Approximate values from a learned model for materials that may not exist (not simulated directly)

compound, symmetry, method, strongest infrared line [cm-1]
monoclinic Li₂Co(SO₄)₂, -, ML-r²SCAN+U and HSE06, 1075
Ba4TiO6, Cc, ML-r2SCAN, 521
Na₂Cu₂NpS₄, #12, ML-r²SCAN and HSE06, 229
CdZnS₂, #31, ML-r²SCAN+rVV10 and r²SCAN, 247
LiAlTeSe, #9, ML-r²SCAN+rVV10 and PBEsol+U, 340
Sr₂GaSbC, #11, ML-r²SCAN+rVV10 and r²SCAN, 842
CsHoSe₂, #166, ML-r²SCAN+rVV10 and r²SCAN, 127
CoAsF5, Cmce, ML-r2SCAN, 418
AgGdO₂, #194, ML-r²SCAN+U and HSE06, 286
Al₂GaP₃, #1, ML-r2SCAN, 432
Ag₂Zn₂SiO₅, #14, ML-r2SCAN, 870
Sc2InSb7S15, P1, ML-r²SCAN+rVV10 and r²SCAN, 177
RaCu2O3, Cmmm, ML-PBEsol+U, 470
FeIn₂GaO₆, #146, ML-r²SCAN+U and HSE06, 396
Ca₂NCl, #45, ML-r2SCAN, 365
LaNbO₄, #15, ML-PBEsol+U, 610